## SrWO4 (Cmc21)
ML-DFT-r2SCAN results
remark: without LO-TO splitting
highest phonon wavenumber at q = 0 (without LO–TO splitting): 934 cm⁻¹

## Be3WN4 (Pnma), N vacancy (VN)
ML-r2SCAN with HSE06 band edges results
remark: further charges may be stable
E(+/0) - E_VBM: 3.06 eV

## Hf2Si9Pt4S24 (P-1)
ML-DFT-HSE06 results
high-frequency dielectric constant ε∞: 5.42

## β-Al1.25In0.5Ga0.25O3/β-Al0.75In0.5Ga0.75O3 heterostructure on β-Ga2O3(−201)
an ML model of a dielectric-dependent hybrid + spin-orbit coupling results
remark: this method failed a lab check
conduction band step from the first layer to the second layer: -0.43 eV

## DyCrO4 (dysprosium chromate) (I4_122)
ML-r2SCAN+U results
mh*: 5.5 mₑ

## InAs0.875P0.125/In0.6875Ga0.3125As heterostructure on InP(001)
ML-HSE06 + spin-orbit coupling results
remark: this method failed a lab check
valence band step from the second layer to the first layer: 0.04 eV

## Ca3MgCu3 (P2_1/m)
ML-DFT-PBEsol results
electrical resistivity at 300 K: 20.3 μΩ-cm

## In0.125Al0.875N/In0.1875Al0.8125N heterostructure on GaN(0001)
ML-HSE06 + spin-orbit coupling results
remark: this method failed a lab check
valence band step from the second layer to the first layer: -0.16 eV

## PbBiSbO6 (P-31c)
ML-DFT-r2SCAN results
G-modulus: 59 GPa

## Cs6MnCoF10 (C2/c)
ML-DFT-r2SCAN results
mh*: 41 mₑ

## Al (111) bonded to La-terminated X1 oxyorthosilicate-type La2SiO5 (010)
ML-r2SCAN+rVV10 results
remark: this method failed a lab check
interfacial cleavage energy: 0.92 J/m2

## Te54As46 glass
ML-DFT-HSE06 results
remark: a learned potential made the glass
estimated band gap Eg excluding band-tail states: 1.32 eV

## GeSiP (Cm)
ML-r2SCAN+rVV10 results
average lattice thermal conductivity κL at 300 K without isotope scattering (Boltzmann transport equation, r2SCAN): 43 W/(m·K)

## Ge45Sb29Te26 glass
ML-r2SCAN+rVV10 results
remark: a learned potential made the glass
Young's modulus: 38.2 GPa

## CsYVCu3O8 (Cc)
ML-DFT-HSE06 results
high-frequency dielectric constant ε∞: 4.62

## ReSi on HfO2, with 4.5 O/nm² at the interface
ML-DFT-r2SCAN results
remark: a learned potential made the glass; this method failed a lab check
effective workfunction Φ_eff: 4.31 eV

## Te40Se38Sb22 glass
ML-r2SCAN+rVV10 results
remark: a learned potential made the glass
density: 5.45 g/cc

## Ta2O5-TiO2-SnO2 glass (molar ratio 88.7:5.7:5.7)
ML-r2SCAN+rVV10 results
remark: a learned potential made the glass
Young's modulus: 93 GPa

## (11-21)-oriented Ba3ZnP2O9 surface (P-3m1)
ML-r2SCAN+rVV10 results
surface energy: 0.75 J/m2

## LiHgTl3Sb4 (P-43m)
ML-r2SCAN+rVV10 results
G-modulus: 14.8 GPa

## fcc Ni (111)/tetragonal Ca4As2O (001), lattice match 2
ML-r2SCAN+rVV10 results
remark: this method failed a lab check
work of separation (WoS): 1.52 J/m2

## fergusonite PrNbO4 (110)/rhombohedral RbHoSe2 (0001) heterostructure, lattice match 2
ML-r2SCAN+rVV10 with HSE06 band edges results
remark: 4f levels left out
valence band step from the substrate to the film: -2.56 eV

## Y5AsSe5 (C2/m)
ML-r2SCAN+rVV10 results
incompressibility: 69 GPa

## ErMoO4F (P2_1/c), Co substitutional on Mo (CoMo)
ML-DFT-HSE06 results
remark: further charges may be stable; 4f levels left out
E(+/0) - E_VBM: 1.04 eV

## Cs2P2O5F2 (C2/c)
ML-DFT-r2SCAN results
high-frequency dielectric constant ε∞: 2.20

## Sc2PbVO6 (Ibca)
ML-r2SCAN+U results
incompressibility: 148 GPa

## VSi2/c-BN (001) Schottky junction
ML-r2SCAN with HSE06 band edges results
remark: this method failed a lab check
Schottky barrier to the conduction band: 2.99 eV

## TiO2–MgO–Al2O3–Ta2O5 glass (77 mol% TiO2, 16 mol% MgO, 3.7 mol% Al2O3, 3.2 mol% Ta2O5)
ML-r2SCAN with HSE06's shift results
remark: a learned potential made the glass; this method failed a lab check
estimated optical band gap (Tauc): 4.13 eV

## Ge2WRe (P4/mmm)
ML-DFT-r2SCAN results
G-modulus: 120 GPa

## Li2GaTi2AlO8 (P212121)
ML-r2SCAN+U results
incompressibility: 155 GPa

## C3H4F3NO (P2_1/c)
ML-r2SCAN+rVV10 results
heat of formation: -0.91 eV/atom

## RhSn2/O-terminated diamond (001) Schottky junction
ML-DFT-r2SCAN results
interface energy: -1.38 J/m2